To the reader: each result here is what a machine-learned model estimates the named functional would give, not a calculation or measurement. Some random noise has been added.

Q: What is the surrogate DFT-HSE06 association energy (positive = bound) for neutral defects for the chlorine-gold pair (Cl_As–Au_i) in cubic BAs? A: 2.8 eV.
The entry for the (N_i + H_As) complex in aluminum arsenide records the surrogate DFT-HSE06 binding energy Eb (neutral defects, isolated defects minus complex) as 3.7 eV.
Next is an interstitial vanadium atom next to a F dopant on a Se site in 2H-WSe2, where surrogate DFT-HSE06 puts the binding energy of the complex for neutral defects (isolated defects minus complex) at 2.0 eV.
The binding energy (positive if they attract) (between neutral defects) obtained with surrogate DFT-HSE06 for the Cl_i–Sc_i center in C-type scandium oxide is 5.3 eV.
For a complex of P substituting for Ga and Sb substituting for N in wurtzite gallium(III) nitride, the binding energy (positive if they attract) (between neutral defects) at the surrogate DFT-HSE06 level of theory is about 0.7 eV.
Density functional theory with surrogate DFT-HSE06 puts the binding energy (isolated defects minus complex) for neutral defects for a chlorine-on-oxygen substitution next to a tantalum-on-silicon substitution ($\mathrm{Cl_{O}}$–$\mathrm{Ta_{Si}}$) in zircon-type ZrSiO$_{4}$ at about 0.9 eV.
The surrogate DFT-HSE06 result for the binding energy (positive if they attract) (between neutral defects) of the tin vacancy neighboring selenium incorporated on the oxygen sublattice in rutile tin dioxide (#136) is 7.47 eV.
For the complex formed by a substitutional bromine impurity at the arsenic site and an iron interstitial defect in CuAu-I ordered In$_{0.5}$Ga$_{0.5}$As (P-4m2, #115, alloy in an ordered configuration), the surrogate DFT-HSE06 Eb (neutral defects, positive means attraction) is 0.2 eV.
Applied to a pair made of a Pd interstitial and Cd replacing B (Pd_i–Cd_B) in c-BN, surrogate DFT-HSE06 gives the binding energy (positive if bound) for neutral pair from neutral constituents as 4.8 eV.
The surrogate DFT-HSE06 functional places the pairing energy (neutral defects, energy released on pairing) for Mo at an interstitial site complexed with Ag at an interstitial site in α-tin monoxide at -0.3 eV.
The surrogate DFT-HSE06 prediction for the binding energy (positive if they attract) (between neutral defects) of the Cl_O–V_In center in cubic indium(III) oxide is 3.49 eV.
